In place of calculations or measurements, all entries below give a machine-learned model's estimate of what the named method would yield. Some random noise has been added.

In the ML-r2SCAN+rVV10 description of a film of Ta(110) on BaO-terminated BaTiO3(001) with 7.4 atoms/nm² of O at the interface (remark: this method failed a lab check: a work of adhesion's change between two substrates), the relaxed adhesion energy (work per area to split the interface, minimized over which surface keeps the impurity) is about 0.9 J m⁻².
Density functional theory with ML-HSE06 hybrid DFT puts the binding energy (positive if they attract) (between neutral defects) for Mn on Ge's site next to interstitial Cu in diamond-cubic Ge (Fd-3m) at about 1.67 eV.
ML-HSE06 hybrid DFT predicts the binding energy (positive if they attract) (between neutral defects) for a Ti–Sn defect pair (Tiᵢ–Sn_In) in InP to be 0.01 eV.
The ML-r2SCAN+rVV10 number for the separation energy per unit area (after relaxation, impurity kept on the side that minimizes the energy) of a layer of Au(111) on a substrate of Y2SiO5(-111) with 2.6 atoms of F per square nanometre sandwiched between them (remark: this method failed a lab check: a work of adhesion's change between two substrates) is 1.1 J m⁻².
ML-r2SCAN meta-GGA | an interface between WGe2 and Ge(111) containing the As-on-Ge substitution (remark: an idealized interface) | interface segregation energy (referenced to the dopant inside the semiconductor, negative if the best interface site attracts it) | about -1.3 eV
Based on ML-r2SCAN meta-GGA, the segregation energy per dopant atom for a single C atom replacing Si sitting between the NbAu2 film and the Si(001) surface (remark: an idealized interface) is estimated at -0.79 eV.
Turning to PtCoO2(01-12) covered first with P at 13.9 atoms per nm² and then with Au(001) (remark: not checked against measurements), the ML-r2SCAN meta-GGA work of adhesion (energy per area to part the interface into relaxed surfaces, leaving the impurity where the energy is lower) amounts to 1.2 J m⁻².
With ML-r2SCAN meta-GGA, the minimum segregation energy (interface minus semiconductor interior, at the most favourable site) for the PtAl2/Ge(001) interface with the Zr interstitial (remark: an idealized interface) is -2.90 eV.
Using ML-HSE06 hybrid DFT, we find that the binding energy of the complex for neutral pair from neutral constituents (energy cost of separating the pair) for the Znᵢ–Alᵢ center in 2H-tungsten diselenide is about 1.1 eV.
